ML-r2SCAN gives N solute in Mo at 600 K a grain boundary segregation free energy of -2.15 eV.
ML-r2SCAN with HSE06 band edges gives K substituting for Cs in Cs₂O₉P₂U (Pmmn, orthorhombic) (remark: further charges may be stable) a (0/+) donor level above the valence band of 0.85 eV.
ML-r2SCAN+rVV10 gives Ca12H16N4NiO4Se (C2/c) a bulk modulus B of 51.3 GPa.
ML-r2SCAN+rVV10 predicts that Rb3CuO2F2 (Pmma) has a hole mass of 5.2 m0.
ML-r2SCAN predicts that PaRb₃S₄ (Cmmm, orthorhombic) has a hole mass of 1.47 m0.
ML-r2SCAN predicts that CaGa₇ (Pmmm, orthorhombic) has a predicted electronic band gap of 0.00 eV.
ML-G0W0 with spin-orbit coupling gives EuNa₄Sb₂ (P2₁/m, monoclinic) a predicted electronic band gap of 0.70 eV.
ML-r2SCAN predicts that AsHfSiTaTm (P4mm, tetragonal) has a formation energy of -0.93 eV/atom.
ML-r2SCAN predicts that the (3 1 -1) Co₃Ir₂Ni₂ surface (C2/m, monoclinic) has a surface energy of 2.18 J/m².
ML-r2SCAN with HSE06 band edges gives interstitial Ge in SnGe3O8 (P3221) (in the growth that favours it most) (remark: further charges may be stable) a midgap formation energy of 0.55 eV.
ML-r2SCAN gives ordered Sr₀.₅Ca₀.₅TiGe₂ (P2₁/m, monoclinic) a bulk modulus B of 72 GPa.
ML-r2SCAN predicts that Ba₇Bi₃NaO₁₅ (Ibam, orthorhombic) has a hole mass of 3.8 m0.
ML-r2SCAN predicts that MgMn3Nb4Cu8 (Cmmm) has a predicted electronic band gap of 0.00 eV.
ML-r2SCAN gives AlSc₄Zn₃ (P4/mmm, tetragonal) a plasma frequency of 3.62 eV.
ML-r2SCAN, quasi-harmonic to first order gives Fe₂HfSi₂ (I4/mmm, tetragonal) an average linear CTE at room temperature (r2SCAN) of 7.7 ppm/K.
ML-r2SCAN+rVV10 predicts that a film of Pt(001) on Zr-terminated ZrB₂(0001) (aluminium diboride type) (remark: this method failed a lab check) has a work of separation of 6.20 J/m².